Estimates, from a fitted model

For each compound: ML-estimated refractive index; ML-estimated bulk modulus B [GPa]
Na2CuCl4H4O2 is 1.6 22.4
BeZn2H12N4Cl6 is 1.6 18.9
K3ScO8 is 1.6 39.1
Ba0.96Ca0.04ZrO3 is 2.1 154
Zn0.97Mg0.0119Ag0.0021Fe0.01Ca0.006CO3 is 1.8 128
YAs2F13 is 1.3 16.3
ZnH4I3N is 1.9 11.2
CCl2 is 1.7 8.4
Ca0.98Cu0.02B6H8O14 is 1.5 41.8
Rb0.99Li0.01ScSe2O6 is 1.7 32.2
LaO0.9F0.1BiS2 is 3.5 64
MgGeAs2 is 3.2 63
Tl2S3 is 2.9 23.9
Cs5CeCl8 is 1.5 16.0
Nd2O2(SiO3) is 1.9 112
Sc3TaO7 is 2.1 171